- monolayer PdS<sub>2</sub>/Ni(100): ML-r²SCAN+rVV10 W<sub>ad</sub> (unrelaxed) 2.70 J m⁻²
- orthorhombic rhodium dioxide (001) (Pnma, #62): ML-r²SCAN+rVV10 surface energy σ 1.19 J m⁻²
- monolayer PdS<sub>2</sub>/PtTe: ML-r²SCAN+rVV10 W<sub>ad</sub> (unrelaxed) 0.32 J m⁻²
- cubic SnOsRuMn (F-43m, #216): ML-r2SCAN meta-GGA plasma frequency ω<sub>p</sub> 3.66 eV
- tetragonal SnGa<sub>2</sub>Ir<sub>5</sub>Y<sub>2</sub> (P4/mbm, #127): ML-r2SCAN meta-GGA plasma frequency ω<sub>p</sub> 3.57 eV
- orthorhombic W<sub>2</sub>Ta<sub>2</sub>Hg<sub>5</sub>O<sub>13</sub> (Cmcm, #63): ML-r2SCAN meta-GGA predicted band gap 1.45 eV
- orthorhombic Si<sub>2</sub>CN<sub>4</sub> (Aea2, #41), substitutional boron impurity at the silicon site: ML-r²SCAN with HSE06 band edges (remark: further charges may be stable) (0/-1) defect level above the top of the valence band 1.61 eV
- hexagonal Zn<sub>2</sub>AuP (P6<sub>3</sub>/mmc, #194): ML-r²SCAN+rVV10 heat of formation -0.08 eV/atom